A fitted model's guesses for possibly hypothetical materials (not first-principles results).

a-Se-Ge-As-P (24 at.% Ge, 23 at.% As and 22 at.% P, balance Se) / ML-r2SCAN (remark: a learned potential made the glass) / DC dielectric constant: 14.1